At the ML-HSE06 on a learned potential's paths level, F_{i} migration in ZnF2 (#136) (ion charge: -1, path: the easiest) shows an activation energy for migration of 0.05 eV.